Estimates for ideal, clean interfaces

## Nb(110)/PdSi(111)
estimated r2SCAN+rVV10 results
remark: this method has passed no lab check, and failed one on pairs that react
work of separation W_sep: 3.8 J m-2

## TiSe2(0001) [P-3m1] grown on Nb3Te(111) [Pm-3n]
estimated r2SCAN+rVV10 results
work of separation W_sep: 2.19 J m-2

## Au(110) [Fm-3m] grown on ZnGa2Te4(001) [I-4]
estimated r2SCAN+rVV10 results
remark: this method failed a lab check: work of separation
work of separation W_sep: 1.46 J m-2

## Cd(0001)/MoC(10−11)
estimated r2SCAN+rVV10 results
remark: this method has passed no lab check, and failed one on pairs that react
work of separation W_sep: 2 J m-2

## Mo(100) [Im-3m] grown on Ti2GaN(0001) [P63/mmc]
estimated r2SCAN+rVV10 results
work of separation W_sep: 4.7 J m-2

## ScGe(010) [Cmcm] grown on RuAl(100) [Pm-3m]
estimated r2SCAN+rVV10 results
work of separation W_sep: 4.19 J m-2

## I41/amd Mo2N(101) on P212121 As2O5(100)
estimated r2SCAN+rVV10 results
remark: this method failed a lab check: work of separation
work of separation W_sep: 4.21 J m-2

## CuZn(110)/AlF3(01−12)
estimated r2SCAN+rVV10 results
remark: this method failed a lab check: a work of adhesion's change between two substrates
work of separation W_sep: 0.28 J m-2

## Li(100) [Im-3m] grown on BaZrO3(110) [Pm-3m]
estimated r2SCAN+rVV10 results
remark: this method failed a lab check: work of separation
work of separation W_sep: 0.99 J m-2

## Nb(110)/CdF2(110)
estimated r2SCAN+rVV10 results
remark: this method failed a lab check: a work of adhesion's change between two substrates
work of separation W_sep: 2.52 J m-2

## NdMg2(111) [Fd-3m] grown on YGa2(0001) [P6/mmm]
estimated r2SCAN+rVV10 results
work of separation W_sep: 2.31 J m-2

## Ti2Se(100) [Pnnm] grown on HoRh(110) [Pm-3m]
estimated r2SCAN+rVV10 results
work of separation W_sep: 2.95 J m-2

## TiB2(10-11) [P6/mmm] grown on ThSe2(101) [Pnma]
estimated r2SCAN+rVV10 results
remark: this method failed a lab check: work of separation
work of separation W_sep: 1.27 J m-2

## Nb4AlC3(0001) [P63/mmc] grown on CsN3(100) [I4/mcm]
estimated r2SCAN+rVV10 results
remark: this method failed a lab check: work of separation
work of separation W_sep: 1.03 J m-2

## P-6m2 NbN(10-10) on P-6m2 WC(11-20)
estimated r2SCAN+rVV10 results
work of separation W_sep: 3.3 J m-2

## LiPd(0001) [P-6m2] grown on Zr2Si(101) [I4/mcm]
estimated r2SCAN+rVV10 results
work of separation W_sep: 3.49 J m-2

## Pt(111)/ZrSi(111)
estimated r2SCAN+rVV10 results
remark: this method has passed no lab check, and failed one on pairs that react
work of separation W_sep: 4.56 J m-2

## Pt2Si(101) [I4/mmm] grown on RuB2(100) [Pmmn]
estimated r2SCAN+rVV10 results
work of separation W_sep: 3.08 J m-2

## HfS3(001) [P21/m] grown on KAuO2(010) [Pmmm]
estimated r2SCAN+rVV10 results
work of separation W_sep: 0.22 J m-2

## Ta2N(10-10) [P-31m] grown on YPt2(110) [Fd-3m]
estimated r2SCAN+rVV10 results
work of separation W_sep: 3.51 J m-2

## LaPd3(111) [Pm-3m] grown on TbHg(111) [Pm-3m]
estimated r2SCAN+rVV10 results
work of separation W_sep: 2.42 J m-2

## AcH2(110) [Fm-3m] grown on RbCl(110) [Fm-3m]
estimated r2SCAN+rVV10 results
remark: this method failed a lab check: work of separation
work of separation W_sep: 0.39 J m-2

## SnO(001) [P4/nmm] grown on BaMoO4(112) [I41/a]
estimated r2SCAN+rVV10 results
work of separation W_sep: 0.4 J m-2

## Pt2Si3(10-10) [P63/mmc] grown on HfSi2(010) [Cmcm]
estimated r2SCAN+rVV10 results
work of separation W_sep: 3.08 J m-2